Every entry in this file is a machine-learned estimate of what the listed functional would return, not a calculated or measured result. Some random noise has been added.

The ML-predicted r2SCAN functional places the segregation energy (final minus initial energy as the dopant leaves the semiconductor interior for the best interface site) for one Au atom in an interstitial position at an interface site in the V₃Ge (relaxed from COD 1538974)/Si(001) stack (remark: an idealized interface) at about -2.73 eV.
Note on the ZrGe₂/Ge(110) interface with one Te atom in place of a host Ge atom (remark: an idealized interface): segregation energy (energy change on moving the dopant from inside the semiconductor to its most stable interface site) with ML-predicted r2SCAN is about -2.25 eV.
In the ML-predicted HSE06 description of Na on Hf's site next to Sc on Hf's site in HfSiO4 (I41/amd), the binding energy Eb (neutral pair from neutral constituents, positive means attraction) is about -0.3 eV.
With the ML-predicted HSE06 functional, the total neutral-cluster binding energy for the SSeV cluster in diamond cubic Si (Fd-3m) works out to 5.4 eV.
